Machine-learning estimates, not calculations

At the ML-estimated HSE06 hybrid DFT level, V(C)-mediated Co(C) diffusion in 4H-SiC (P63mc) (q = +2) shows a migration barrier of 5.07 eV.